Estimated by a model fitted to DFT

ML-estimated r²SCAN+rVV10 predicts that the Fd-3m ScNi2(111)/Fd-3m Ge(100) interface (remark: this method failed a lab check: work of separation) has a work of separation of 2.7 J m-2.

ML-estimated r²SCAN+rVV10 predicts that I-42d MgSiAs2(101) on Pm-3m CsAu(110) has a work of separation of 0.7 J m-2.

ML-estimated r²SCAN+rVV10 predicts that the F-43m CdSe(100)/P4/nmm SmSF(001) interface has a work of separation of 0.3 J m-2.

ML-estimated r²SCAN+rVV10 predicts that the I4/mmm TiAl3(101)/P-3m1 Co2AlSi2(0001) interface has a work of separation of 3.5 J m-2.

ML-estimated r²SCAN+rVV10 gives the Pm-3m LaPd3(111)/Fm-3m Pd(100) interface a work of separation of 3.2 J m-2.

ML-estimated r²SCAN+rVV10 gives the Fd-3m ZrW2(100)/Pm-3n V3Si(100) interface a work of separation of 5.4 J m-2.

ML-estimated r²SCAN+rVV10 predicts that Imma BaAg2(011) on P63/mmc Ti3SiC2(0001) has a work of separation of 2.1 J m-2.

ML-estimated r²SCAN+rVV10 gives I4/m Nb5Se4(110) on Pnma SrY2O4(001) (remark: this method failed a lab check: work of separation) a work of separation of 0.9 J m-2.